# Machine-learning estimates for known or invented materials (not calculations)

| crystal | space group | system | method | remark | ionization potential [eV] |
|---|---|---|---|---|---|
| La3GaO6 | R-3 | (0001) surface | ML-r²SCAN | - | 4.76 |
| Ba4Nd4Tl4Mo3WO24 | P-1 | (10-2) surface | ML-r²SCAN | 4f levels left out | 5.16 |
| PbBiSe2I | P2_1/m | (001) surface | ML-r2SCAN+rVV10 | - | 6.04 |
| HgInAlO4 | I-4 | (103) surface | ML-r2SCAN+rVV10 | - | 6.72 |
| tricalcium aluminate | P2_1/c | (001) surface | ML-r²SCAN | - | 5.21 |
| Sc8Ga7AlO24 | I-42m | (103) surface | ML-r²SCAN | - | 6.41 |
| BiNb3N6 | Cc | (010) surface | ML-r²SCAN | - | 5.20 |
| YScTe3 | R-3 | (01-12) surface | ML-r2SCAN+D4 | - | 5.36 |
| Sm3Y2In3O13 | Pnma | (121) surface | ML-r²SCAN | 4f levels left out | 5.74 |
| AgBiPdS3 | P212121 | (101) surface | ML-r²SCAN | - | 5.20 |
| LiSbTeSe | Pnma | (001) surface | ML-r2SCAN+rVV10 | - | 5.21 |
| Na2Al2ZnSnS6 | Cm | (010) surface | ML-r²SCAN | - | 5.43 |
| yttrium sesquitelluride | R-3m | (0001) surface | ML-r²SCAN | - | 6.27 |
| SrPt4P6 | C2/m | (31-2) surface | ML-r²SCAN | - | 4.53 |
| CuHg2AlS4 | I-42m | (001) surface | ML-r²SCAN | - | 5.10 |
| Mn2HfSe4 | P2/c | (001) surface | ML-r2SCAN+rVV10 | - | 5.55 |
| Cd2SrO3 | Pnma | (112) surface | ML-r²SCAN | - | 4.59 |
| neodymium disilicate | P2_1/c | (10-1) surface | ML-r²SCAN | 4f levels left out | 6.00 |
| ordered Mg0.5Cd0.5S | I4_1/amd | (001) surface | ML-r²SCAN | - | 5.40 |
| Mg2MnNb2O8 | C2/c | (100) surface | ML-r²SCAN | - | 4.20 |
| KAc2SbTe2 | P-3m1 | (01-12) surface | ML-r2SCAN+rVV10 | - | 4.11 |
| Fe4OF6 | P-1 | (101) surface | ML-r2SCAN+U | - | 4.67 |
| Ti11IrO24 | P2 | (10-1) surface | ML-r²SCAN | - | 6.37 |
| Ba2NbF8 | P2_13 | (110) surface | ML-r²SCAN | - | 3.36 |
| HgGaAlS4 | Pm | (110) surface | ML-r2SCAN+rVV10 | - | 6.45 |
| Al2Te5 | C2/m | (20-1) surface | ML-r2SCAN+rVV10 | - | 5.06 |
| ZnMg2Te3 | Imm2 | (010) surface | ML-r²SCAN | - | 5.95 |
| Sr4MgS5 | Cmc2_1 | (110) surface | ML-r²SCAN | - | 4.90 |
| Mg2Ta2PbN6O23 | P-1 | (01-1) surface | ML-r2SCAN+U | - | 7.92 |
| InIF2 | C2/m | (001) surface | ML-r2SCAN+rVV10 | - | 6.92 |
| MgIn4P4Te | R3m | (11-20) surface | ML-r2SCAN+rVV10 | - | 5.36 |
| Ca2PO3N | Pnma | (001) surface | ML-r²SCAN | - | 3.95 |